Machine-learning estimates, not calculations

Formula; Method; Remark; Work of separation [J/m²]
film of CuSe2(101) on YGe3(010); estimated r2SCAN+rVV10; -; 2.6
film of Tm(0001) on PdCoO2(0001); estimated r2SCAN+rVV10; -; 6.3
film of V5Si3(101) on Ni3Se2(11-20); estimated r2SCAN+rVV10; -; 4.2
film of Pd(110) on Rh2P(100); estimated r2SCAN+rVV10; -; 3.7
Fm-3m Ir2P(111) on P-3m1 ZrTe2(0001); estimated r2SCAN+rVV10; -; 1.5
K(110)/MgTiO3(10−14) interface; estimated r2SCAN+rVV10; this method failed a lab check: a work of adhesion's change between two substrates; 0.7
film of PtCoO2(0001) on CdCl2(0001); estimated r2SCAN+rVV10; this method failed a lab check: work of separation; 1.4
film of WN(0001) on AgGaS2(110); estimated r2SCAN+rVV10; this method failed a lab check: work of separation; 2.9